ML-r2SCAN+rVV10 gives SrMo3Te3 (P63/m, #176) (remark: without LO-TO splitting) a highest zone-center phonon frequency of 259 cm-1.